GeTaS$_2$ (P6$_3$/mmc, No. 194) | ML-r2SCAN | shear modulus 40 GPa
YCl$_3$·6H$_2$O (P2/c, No. 13) | ML-r²SCAN+rVV10 | shear modulus 11 GPa